Compound  Space group  System  Functional  Valence band maximum below the vacuum level [eV]
(110) F₆SnSr surface  No. 225  from the bulk band edges  ML-HSE  11.34
(0001) Al₂HgIn₂S₈Zn surface  No. 160  from the bulk band edges  ML-HSE  6.56
V10Si3O16  R-3m  (10-14) surface, from the bulk band edges  ML-r²SCAN+U  3.51
(102) MgN₂Ti surface  No. 122  from the bulk band edges  ML-r²SCAN  4.67
Rb5AuPb8  R-3m  (10-14) surface, from the bulk band edges  ML-HSE  2.57
(121) SnSr₂Te₃ surface  No. 71  from the bulk band edges  ML-HSE  4.52
K2AgBr3  Pnma  (012) surface, from the bulk band edges  ML-HSE  6.13
(010) O₆SiSnZr surface  No. 13  from the bulk band edges  ML-r²SCAN  7.95
(011̄5) Al₃As₄Ga surface  No. 160  from the bulk band edges  ML-HSE  5.56
(010) Mo₂Se₃Te surface  No. 64  from the bulk band edges  ML-r²SCAN+rVV10  5.13
(001) CuMg₃O₁₁S₂Sr surface  No. 4  from the bulk band edges  ML-r²SCAN  6.48
(110) CaHfO₅Si surface  No. 15  from the bulk band edges  ML-HSE  8.02